formula & symmetry & case & theory & remark & result \\
\hline
CsAg2FeV2O8 & Pbcn & - & ML-r²SCAN+U and HSE06 & - & I$_{IR}$ of the strongest band 3466 km/mol \\
amorphous titanium tantalum hafnium oxide (Ti$_{0.49}$Ta$_{0.26}$Hf$_{0.25}$O$_{2.13}$) & - & - & ML-r²SCAN with HSE06's shift & a learned potential made the glass; this method failed a lab check & index of refraction (n) for 633 nm light 2.242 \\
MgTlPO$_4$ & C2/c & - & ML-r2SCAN & - & average phonon frequency ⟨ω⟩ 427 1/cm \\
RhPtTa & P6$_3$/mmc & - & ML-r2SCAN & - & Θ$_D$ 273 K \\
Rh$_2$PaLa$_2$ & C2/c & - & ML-r2SCAN & - & unscreened free-electron (Drude) plasma energy 2.37 eV \\
KMnCrF6 & P321 & at 300 K & ML-r²SCAN+U & - & 100 × τ$_{4ph}$⁻¹/τ$_{total}$⁻¹ for heat-carrying modes 15.5 \\
AuSc$_2$Ge$_2$ & P4/mbm & - & ML-r2SCAN & - & ω$_p$,min 3.29 eV \\
HgFeS$_4$ & I4$_1$md & - & ML-r²SCAN+U & - & m*$_h$,∥c 2.51 m_e \\
Pd$_2$La$_2$Zn$_3$ & C2/m & - & ML-r2SCAN & - & resistivity–mean free path product (ρλ) 17.5 ×10⁻¹⁶ Ω m² \\
VSb$_7$ & P-6m2 & - & ML-r2SCAN & - & imaginary part of the interband dielectric function at 3 eV 21.3 \\
Ti4CoZn & P4/mmm & - & ML-r2SCAN & - & imaginary part of the interband dielectric function at 3 eV 15.7 \\
Fm-3m RbF(100) on Pnma YF3(111) & - & - & ML-r²SCAN+rVV10 with HSE06 band edges & - & electron barrier from YF$_3$ into RbF -1.29 eV \\